Machine-learning estimates, not calculations

Formula  Functional  Remark  Separation work [J/m^2]
tetragonal Ta2Se (001)/orthorhombic Si2CN4 (100) interface  ML-r2SCAN+rVV10  this method failed a lab check: work of separation  0.52
rhombohedral PdCoO2 (01-12)/hexagonal scandium diboride (11-20) interface  ML-r2SCAN+rVV10  -  3.09
face-centered cubic aluminum (100)/cubic antiperovskite Ca3PN (110) interface  ML-r2SCAN+rVV10  this method failed a lab check: work of separation  1.1
Pnma Co2Si(100) on P4/mmm CuAu(101)  ML-r2SCAN+rVV10  -  3.1
loellingite iron diarsenide (010)/tetragonal copper indium diselenide (103) interface  ML-r2SCAN+rVV10  -  0.91
Pbcn Mo2C(101) on Pm-3m RuAl(110)  ML-r2SCAN+rVV10  -  4.34
Fm-3m Ir(100) on P63/mmc Ti3Al(10-10)  ML-r2SCAN+rVV10  -  6.2
P6/mmm TaB2(10-11) on Cmcm SrSn(010)  ML-r2SCAN+rVV10  -  1.17
CsCl-type HoRh (100)/face-centered cubic gold (111) interface  ML-r2SCAN+rVV10  -  3.11
tetragonal tungsten disilicide (110)/orthorhombic vanadium monoboride (010) interface  ML-r2SCAN+rVV10  -  4.71
L12 ThRh3 (110)/orthorhombic ruthenium diantimonide (101) interface  ML-r2SCAN+rVV10  this method failed a lab check: work of separation  3.4
cubic LaPd3 (100)/anti-K2NiF4-type Ca4Bi2O (001) interface  ML-r2SCAN+rVV10  this method failed a lab check: work of separation  1.66
hexagonal magnesium (0001)/cubic SrMg (110) interface  ML-r2SCAN+rVV10  -  1.16
bct indium (001)/monoclinic Ni5Ge3 (100) interface  ML-r2SCAN+rVV10  -  2.4
trigonal samarium oxysulfide (0001)/cubic rubidium hexachloroplatinate (111) interface  ML-r2SCAN+rVV10  -  0.56
rutile-type iridium oxide (110)/tetragonal thulium oxyiodide (001) interface  ML-r2SCAN+rVV10  this method failed a lab check: work of separation  0.44
trigonal tantalum hemicarbide (01-11)/face-centered cubic palladium (100) interface  ML-r2SCAN+rVV10  -  4.37
hexagonal tungsten diboride (0001)/AlB2-type ThNi2 (0001) interface  ML-r2SCAN+rVV10  -  5.19
P4/mmm PdHg(110) on Pbam Ca2SnO4(010)  ML-r2SCAN+rVV10  this method failed a lab check: work of separation  0.96
cubic LaZn (100)/tetragonal SrNb4O6 (001) interface  ML-r2SCAN+rVV10  -  2.3
P-3m1 HfTe2(0001) on Im-3m Li(100)  ML-r2SCAN+rVV10  -  1.28
R3m NiS(11-20) on Pm-3n Nb3Te(100)  ML-r2SCAN+rVV10  -  3.42
cubic niobium-germanium (110)/tetragonal dimolybdenum nitride (101) interface  ML-r2SCAN+rVV10  -  5.27
C49 hafnium digermanide (001)/tetragonal NbPd3 (101) interface  ML-r2SCAN+rVV10  -  3.33
Fm-3m PaN(100) on I41md TaAs(103)  ML-r2SCAN+rVV10  -  2.28
tetragonal trinickel phosphide (101)/orthorhombic aluminum tantalate (010) interface  ML-r2SCAN+rVV10  this method failed a lab check: work of separation  1.26
P63/mmc Cd(10-11) on R-3c Zr3O(11-23)  ML-r2SCAN+rVV10  -  2.68
hexagonal magnesium (0001)/cubic perovskite rubidium germanium iodide (110) interface  ML-r2SCAN+rVV10  this method failed a lab check: work of separation  0.4
titanium disilicide (010) (Cmcm)/scheelite hafnium germanate (001) interface  ML-r2SCAN+rVV10  this method failed a lab check: work of separation  2.3
hexagonal Ta5N6 (0001)/orthorhombic barium carbonate (100) interface  ML-r2SCAN+rVV10  this method failed a lab check: work of separation  1.51
cubic cobalt aluminide (110)/NaCl-type potassium iodide (110) interface  ML-r2SCAN+rVV10  this method failed a lab check: work of separation  0.42
cubic magnesium sulfide (100)/rhombohedral Ge4As2Te7 (0001) interface  ML-r2SCAN+rVV10  -  0.33